| Compound | Symmetry | Case | Method | Result |
|---|---|---|---|---|
| orthorhombic KGeSN | Pca2₁, #29 | - | ML-r2SCAN shifted to the HSE06 gap | optical absorption edge at 10 μm⁻¹ (direct transitions only) 4.73 eV |
| Cu4W3MoO16 | P1 | (001) surface | ML-r2SCAN | filled surface-state position with respect to the VB maximum 0.161 eV |
| orthorhombic VNb₂Ti₇Mg₂O₂₀ | Cmcm, #63 | - | ML-r2SCAN+U | stiffness matrix element C13 130 GPa |
| tetragonal Ga₂Sr₃Ge₄ | I4̄, #82 | - | ML-r2SCAN | TD 285 K |